ML estimates for known or invented materials (not simulated directly)

We ran ML-DFT (r2SCAN) on SrSiGeIrRh3W (P4/mmm, no. 123) and found that its solar-weighted absorptance of an optically thick sample is 46.9 %.
When Ca7Zr7Ga31Pd14Au2 (R-3m, no. 166) is calculated with ML-DFT (r2SCAN), the solar-weighted absorptance of an optically thick sample is 41.9 %.
When TiZn2In (P4/mmm, no. 123) is calculated with ML-DFT (r2SCAN), the solar-weighted absorptance of an optically thick sample is 48.7 %.
We ran ML-DFT (r2SCAN) on ZrZnGaAl2 (P21/m) and found that its solar-weighted absorptance of an optically thick sample is 40.5 %.
We ran ML-DFT (r2SCAN) on BaVSb2Pt (P6_3/m, no. 176) and found that its solar-weighted absorptance of an optically thick sample is 57.1 %.
When Hf4CrAg8 (Pmm2, no. 25) is calculated with ML-DFT (r2SCAN), the solar-weighted absorptance of an optically thick sample is 43.2 %.
We ran ML-DFT (r2SCAN) on Ba2Ir5B4 (Fmmm, no. 69) and found that its solar-weighted absorptance of an optically thick sample is 51.8 %.
We ran ML-DFT (r2SCAN) on Ti3AlRh2 (P4/mmm) and found that its solar-weighted absorptance of an optically thick sample is 41.9 %.
When MgNb3Al3Ni16Ru3 (C2/m, no. 12) is calculated with ML-DFT (r2SCAN), the solar-weighted absorptance of an optically thick sample is 35.5 %.
We ran ML-DFT (r2SCAN) on Rh2AgIn2 (P6/mmm, no. 191) and found that its solar-weighted absorptance of an optically thick sample is 41.1 %.
When MnAgZn (P-4m2, no. 115) is calculated with ML-DFT (r2SCAN), the solar-weighted absorptance of an optically thick sample is 33.8 %.
We ran ML-DFT (r2SCAN) on Sc4Au2Cu (R-3m, no. 166) and found that its solar-weighted absorptance of an optically thick sample is 45.5 %.